Rough figures, taken from calculations and perturbed at random

compound & space group & system & theory & remark & result \\
\hline
silicon-I & - & iron interstitial complexed with a zinc substitutional & approximate HSE06 & - & binding energy Eb for Fermi level in the middle of the gap (energy released on pairing) 1.1 eV \\
4H-silicon carbide & - & gallium-for-silicon substitution complexed with a chlorine-for-carbon substitution & approximate HSE06 & - & (0/-) level relative to the valence band maximum 3.37 eV \\
m-zirconium dioxide & - & niobium-for-zirconium substitution complexed with a calcium-for-zirconium substitution & approximate HSE06 & - & binding energy Eb for (Ca_Zr–Nb_Zr)^3- from Ca_Zr^2- + Nb_Zr^- (energy released on pairing) -0.3 eV \\
cubic boron arsenide & - & silicon-for-boron substitution complexed with an arsenic-on-boron antisite defect & approximate HSE06 & - & (+/0) level relative to the valence band maximum 2.24 eV \\
baddeleyite-type hafnia & - & silicon-for-hafnium substitution complexed with a silicon-for-hafnium substitution & approximate HSE06 & - & (+/0) level relative to the valence band maximum 0.79 eV \\
alpha-quartz silica & - & hydrogen interstitial complexed with a carbon-for-oxygen substitution & approximate HSE06 & - & (+/0) level relative to the valence band maximum 1.62 eV \\
rutile germania & - & bromine interstitial migration, singly positive & approximate HSE06 & - & [0 0 1] migration barrier 0.5 eV \\
hexagonal boron nitride & - & nitrogen vacancy complexed with a magnesium-for-boron substitution & approximate HSE06 & - & (0/-) level relative to the valence band maximum 4.29 eV \\
GaN & P63mc & Hf migration by the interstitial mechanism, wurtzite, charge +4 & approximate r2SCAN & In r2SCAN a form with the displaced host atom further from the guest, or the host further rearranged, lies up to 0.2 eV below the lowest compact form & migration barrier within the (0 0 1) plane 1.59 eV \\
rutile titanium dioxide & No. 136 & hydrogen interstitial complexed with an aluminum-for-titanium substitution & approximate HSE06 & sensitive to the host's soft mode & binding energy Eb for neutral pair from neutral constituents (energy released on pairing) 2.56 eV \\
GaP & F-43m & Pt migration by the interstitial mechanism, zinc-blende, charge 0 & approximate r2SCAN & - & barrier to long-range migration in three dimensions 0.53 eV \\
α-Al2O3 & R-3c & Ga on Al's site next to Ge on Al's site & approximate HSE06 & - & binding energy Eb for Fermi level at the valence band maximum (energy released on pairing) -0.25 eV \\
wurtzite zinc oxide & - & vacancy-assisted diffusion of substitutional silicon on zinc sites, net charge 0 & approximate r2SCAN & - & migration barrier within the (0 0 1) plane 2.94 eV \\
wurtzite AlN & P63mc & Sc on Al's site next to interstitial N & approximate HSE06 & - & binding energy Eb for (Sc_Al–N_i)^- from Sc_Al^0 + N_i^- (energy released on pairing) 0.51 eV \\
diamond (carbon) & - & nitrogen substitutional complexed with an arsenic substitutional & approximate HSE06 & - & (+/0) level relative to the valence band maximum 2.88 eV \\
zinc-blende InP & F-43m & S on P's site next to Si on In's site & approximate HSE06 & at or just beyond a band edge in HSE06 & (+/0) level's depth below the conduction band minimum -0.25 eV \\
beta-gallium(III) oxide & - & nitrogen-for-oxygen substitution complexed with a nitrogen-for-oxygen substitution & approximate HSE06 & - & binding energy Eb for Fermi level in the middle of the gap (energy released on pairing) 1.67 eV \\
bixbyite indium(III) oxide & - & zinc-for-indium substitution complexed with a gallium-for-indium substitution & approximate HSE06 & - & (0/-) level relative to the valence band maximum 0.99 eV \\
HfZrO4 (HZO) & No. 7 & yttrium-for-hafnium substitution complexed with a tantalum-for-hafnium substitution, an ordered alloy & approximate HSE06 & some electrons of Ta_Hf–Y_Hf(-5) may be the host's own; Ta_Hf–Y_Hf(-5) may not be converged; some electrons of Ta_Hf(-4) may be the host's own & binding energy Eb for (Ta_Hf–Y_Hf)^5- from Ta_Hf^4- + Y_Hf^- (energy released on pairing) -0.47 eV \\
tetragonal rutile tin dioxide & - & niobium-for-tin substitution complexed with a gallium-for-tin substitution & approximate HSE06 & - & binding energy Eb for Fermi level at the conduction band minimum (energy released on pairing) 0.1 eV \\
ZnTe & F-43m & As migration by the interstitial mechanism, zinc-blende, charge -1 & approximate r2SCAN & - & barrier to long-range migration in three dimensions 0.43 eV \\
CuAu-I ordered InGaAs2 & - & arsenic vacancy complexed with a zinc-for-gallium substitution, an ordered alloy & approximate HSE06 & - & binding energy Eb for neutral pair from neutral constituents (energy released on pairing) 1.4 eV \\
bixbyite yttria & - & yttrium vacancy complexed with a germanium-for-yttrium substitution & approximate HSE06 & Ge_Y–v_Y(+2) can rearrange into a lower defect; the host may rearrange around Ge_Y–v_Y(+2); a lower state of Ge_Y–v_Y(+2) may be missing; the host may rearrange around v_Y(+1) & binding energy Eb for (Ge_Y–V_Y)^2+ from Ge_Y^+ + V_Y^+ (energy released on pairing) 0.86 eV \\
Cu2O (copper(I) oxide) & No. 224 & oxygen vacancy complexed with a zinc-for-copper substitution & approximate HSE06 & - & binding energy Eb for neutral pair from neutral constituents (energy released on pairing) 0.16 eV \\